At the ML-r2SCAN+rVV10 level, Cu2AsPS4 (P3m1) shows an E_form of -0.21 eV per atom.

According to ML-DFT-r2SCAN, MgHfNiIr (F-43m) has an ω_p of 5.36 eV.